Estimates for ideal, clean interfaces

Crystal, Theory, Remark, Work of separation (WoS) [J/m²]
film of Co₂FeSi(110) (Fm-3m) on K₃As(10-10) (P6₃/mmc), ML-predicted r2SCAN+rVV10, this method failed a lab check: work of separation, 1.1
film of PtSi(100) (Pnma) on InGaN₂(100) (Pmc2₁) [wurtzite (11-20)], ML-predicted r2SCAN+rVV10, this method failed a lab check: work of separation, 2.6
film of HfSi(210) (Pnma) on Ti₂O(0001) (P-3m1), ML-predicted r2SCAN+rVV10, -, 3.7
film of AuZn(110) (Pm-3m) on LaNi₂(110) (Fd-3m), ML-predicted r2SCAN+rVV10, -, 2.9
film of SrGa₄O₇(100) (C2/c) on BaSiO₃(001) (P2₁2₁2₁), ML-predicted r2SCAN+rVV10, -, 1.6
film of HfGe₂(010) (Cmcm) on ZrB₂(0001) (P6/mmm), ML-predicted r2SCAN+rVV10, -, 4.7
Pm-3m TbZn(110) on P-3m1 TiSe2(0001), ML-predicted r2SCAN+rVV10, -, 1.8
I-42d MgGeP2(100) on I-42d MgSiAs2(100), ML-predicted r2SCAN+rVV10, -, 2.3
film of Bi₂GeO₅(100) (Cmc2₁) on Cs₂S(100) (Pnma), ML-predicted r2SCAN+rVV10, -, 0.3
I4/mmm In(101) on Pm-3m ThRh3(110), ML-predicted r2SCAN+rVV10, -, 3.6
film of Li(110) (Im-3m) on ScS(100) (Fm-3m), ML-predicted r2SCAN+rVV10, -, 0.7
P4/nmm InBi(001) on P42/nmc HfO2(001), ML-predicted r2SCAN+rVV10, this method failed a lab check: work of separation, 0.4